Estimated by a model fitted to DFT

polar orthorhombic HfO2, Cu_Hf-Cu_i pair | estimated HSE06 (remark: shallow levels aren't counted) | ε(+3/+2) referenced to the valence band edge 0.28 eV